Estimates for ideal, clean interfaces

| compound | method | remark | result |
|---|---|---|---|
| P63/mcm Y5Ge3(0001) on R-3m Bi2Se3(0001) | ML-predicted r2SCAN+rVV10 | this method failed a lab check: work of separation | work of separation (WoS) 2.48 J m-2 |
| CuAu(110) (P4/mmm)/Mg3NF3(100) (Pm-3m) | ML-predicted r2SCAN+rVV10 | this method failed a lab check: work of separation | work of separation (WoS) 1.15 J m-2 |
| PtGe(001) (Pnma)/Y4C5(100) (Pbam) | ML-predicted r2SCAN+rVV10 | - | work of separation (WoS) 2.29 J m-2 |
| ZrTe2(0001) (P-3m1)/TbHg(111) (Pm-3m) | ML-predicted r2SCAN+rVV10 | - | work of separation (WoS) 1.6 J m-2 |
| TmTl(110) (Pm-3m)/Nb5Te4(110) (I4/m) | ML-predicted r2SCAN+rVV10 | - | work of separation (WoS) 1.27 J m-2 |
| BN(0001) (P6_3/mmc)/BeF2(01-11) (P3_121) | ML-predicted r2SCAN+rVV10 | - | work of separation (WoS) 0.28 J m-2 |
| HoRh(111) (Pm-3m)/HoTl(110) (Pm-3m) | ML-predicted r2SCAN+rVV10 | - | work of separation (WoS) 2.72 J m-2 |
| Im-3m W(111) on P-6m2 TaN(10-10) | ML-predicted r2SCAN+rVV10 | - | work of separation (WoS) 3.05 J m-2 |
| Pmmn Cu3Ge(100) on Pm-3m AuZn(110) | ML-predicted r2SCAN+rVV10 | - | work of separation (WoS) 2.33 J m-2 |
| Pt(110) (Fm-3m)/RbNdO2(10-14) (R-3m) | ML-predicted r2SCAN+rVV10 | this method failed a lab check: work of separation | work of separation (WoS) 1.51 J m-2 |
| interface between Au(111) and MnP-type NiGe(210) | ML-predicted r2SCAN+rVV10 | this method has passed no lab check, and failed one on pairs that react | interfacial cleavage energy 2.09 J m-2 |
| Mo(110) (Im-3m)/TlInSe2(100) (I4/mcm) | ML-predicted r2SCAN+rVV10 | this method failed a lab check: work of separation | work of separation (WoS) 2.06 J m-2 |
| interface between Bi(0001) and rock salt-type CaO(110) | ML-predicted r2SCAN+rVV10 | this method failed a lab check: a work of adhesion's change between two substrates | interfacial cleavage energy 0.63 J m-2 |
| interface between Al(001) and β-NaFeO2-type LiGaO2(100) | ML-predicted r2SCAN+rVV10 | this method failed a lab check: a work of adhesion's change between two substrates | interfacial cleavage energy 2.02 J m-2 |
| LiZnP(110) (F-43m)/LaGaO3(100) (Pnma) | ML-predicted r2SCAN+rVV10 | - | work of separation (WoS) 1.55 J m-2 |
| SrCaSn(100) (Pnma)/4H SiC(11-20) | ML-predicted r2SCAN+rVV10 | - | work of separation (WoS) 1.44 J m-2 |
| Zr(0001) (P6_3/mmc)/CaBr2(100) (Pnnm) | ML-predicted r2SCAN+rVV10 | this method failed a lab check: work of separation | work of separation (WoS) 0.97 J m-2 |
| Co2FeAl(110) (Fm-3m)/Ta3Al2C(110) (P4_132) | ML-predicted r2SCAN+rVV10 | - | work of separation (WoS) 3.82 J m-2 |
| NbN(100) (Fm-3m)/SrPd5(10-10) (P6/mmm) | ML-predicted r2SCAN+rVV10 | - | work of separation (WoS) 2.79 J m-2 |
| NbB(001) (Cmcm)/TeO2(101) (P4_12_12) | ML-predicted r2SCAN+rVV10 | this method failed a lab check: work of separation | work of separation (WoS) 2.53 J m-2 |
| Tm(0001) (P6_3/mmc)/NdZn(100) (Pm-3m) | ML-predicted r2SCAN+rVV10 | - | work of separation (WoS) 2.52 J m-2 |
| interface between CuAu(101) and Ta-terminated ε-Fe2N-type Ta2N(10−11) | ML-predicted r2SCAN+rVV10 | this method has passed no lab check, and failed one on pairs that react | interfacial cleavage energy 3.82 J m-2 |
| V3B2(100) (P4/mbm)/Pt(111) (Fm-3m) | ML-predicted r2SCAN+rVV10 | - | work of separation (WoS) 5.65 J m-2 |
| Pnma Pt3Ge2(100) on Pm-3n Mo3Ga(110) | ML-predicted r2SCAN+rVV10 | - | work of separation (WoS) 4.06 J m-2 |